Calculated results with some random noise added

θ-Al2O3, N on the O sublattice and the Al vacancy on neighbouring sites
functional: approximate HSE06
remark: N_O–v_Al(-4) may not be converged; N_O–v_Al can rearrange into a lower defect; v_Al(-3) may not be converged
stabilization energy of the pair in N_O(-1) + v_Al(-3) → N_O–v_Al(-4): -1.18 eV

3C-SiC, O on C's site next to P on Si's site
functional: approximate HSE06
binding energy (positive if they attract) (O_C(+2) + P_Si(+1) → O_C–P_Si(+3)): -1.99 eV